Surrogate-model predictions for known or invented materials

| compound | method | n-type barrier height [eV] |
|---|---|---|
| La-terminated X1 oxyorthosilicate-type La2SiO5(010)/Bi(0001) interface | ML-r2SCAN+rVV10 with HSE06 band edges | 2.9 |
| spinel-type MgAl2O4(001)/Ru(0001) interface | ML-r2SCAN+rVV10 with HSE06 band edges | 3.3 |
| scheelite-type CaMoO4(112)/Nb(110) interface | ML-r2SCAN+rVV10 with HSE06 band edges | 0.6 |
| orthorhombic perovskite-type CaTiO3(001)/CuPd(110) interface | ML-r2SCAN+rVV10 with HSE06 band edges | 0.6 |
| Ca-terminated orthorhombic perovskite-type CaZrO3(010)/Rh(001) interface | ML-r2SCAN+rVV10 with HSE06 band edges | 2.3 |
| orthorhombic perovskite-type LaScO3(001)/Al(111) interface | ML-r2SCAN+rVV10 with HSE06 band edges | 1.7 |
| Pd(111) on ZnTiO3(10−14) (ilmenite structure) | ML-r2SCAN+rVV10 with HSE06 band edges | 1.9 |
| In(101) on BaO(001) (rock salt structure) | ML-r2SCAN+rVV10 with HSE06 band edges | 0.9 |
| lithium metasilicate-type Li2SiO3(100)/Hf(0001) interface | ML-r2SCAN+rVV10 with HSE06 band edges | 2.0 |
| SiO2(110) (rutile type)/Na(110) interface | ML-r2SCAN+rVV10 with HSE06 band edges | 2.3 |
| Ir(001) on Si-ended La2SiO5(010) (X1 oxyorthosilicate structure) | ML-r2SCAN+rVV10 with HSE06 band edges | 2.9 |
| fluorite-type BaF2(110)/TiN(001) interface | ML-r2SCAN+rVV10 with HSE06 band edges | 1.9 |